Estimated by a model fitted to DFT

We ran ML-HSE06 on the first-neighbour pair formed by substitutional As on the Si site and Pt on the Si sublattice in zinc-blende SiGe in F-43m (an ordered alloy) and found that its binding energy (Fermi level at the conduction band's bottom) is 0.55 eV. When a complex of P in place of one O atom and Sn substituting for Si in alpha-quartz SiO2 in P3221 is calculated with ML-estimated HSE06 (remark: shallow levels aren't counted), the CBM-referenced depth of ε(0/-1) is 3.95 eV. We ran ML-predicted HSE06 on the first-neighbour pair formed by F at an interstitial site and Lu substituting for Hf in HfO2 in Pca21 (remark: shallow levels aren't counted) and found that its position of the +1/0 level above the VBM is 0.7 eV. We ran ML-HSE06 on the B_Zn-Cl_Te complex in zinc-blende ZnTe and found that its E_B (neutral) is 1.75 eV. We ran estimated HSE06 on a nearest-neighbor pair of a Li_i interstitial and substitutional Be on the Y sublattice in bixbyite Y2O3 (remark: shallow levels aren't counted) and found that its transition level below conduction band (+2/+1) is 4.89 eV. When niobium replacing a gallium atom beside a F_N substitution in wurtzite GaN is calculated with surrogate HSE06 (remark: shallow levels aren't counted), the +3/+2 level relative to the VBM is 1.29 eV. When Ca on B's site next to Hf on B's site in BN in F-43m is calculated with ML-estimated HSE06, the association energy for Ca_B(-1) + Hf_B(-1) → Ca_B–Hf_B(-2) is 0.39 eV. When N substituting for Si in the first coordination shell of La on the Si sublattice in β-Si3N4 is calculated with ML-estimated HSE06, the association energy for La_Si(-1) + N_Si(-1) → La_Si–N_Si(-2) is 1.12 eV. When the S-on-O substitution in the first coordination shell of one Mg atom in place of a host Ti atom in anatase TiO2 is calculated with surrogate HSE06 (remark: shallow levels aren't counted), the energy of the +6/+4 transition above the valence band top is 1.35 eV. When an extra, interstitial O atom beside a Sc_Ga substitution in β-Ga2O3 is calculated with ML-predicted HSE06, the binding energy for Sc_Ga(0) + O_i(+1) + h⁺ → Sc_Ga–O_i(+2) is 0.61 eV. When the nearest-neighbour pair of a single Ta atom replacing Zn and an empty Zn lattice site in B4 ZnO is calculated with ML-predicted HSE06, the neutral complex dissociation energy is 5.32 eV. When Ba substituting for Zn next to the Sr-on-Ga substitution in crystalline InGaZnO4, with Ga and Zn ordered in rows is calculated with surrogate HSE06, the binding energy of the pair in charge state -1 is 0.21 eV.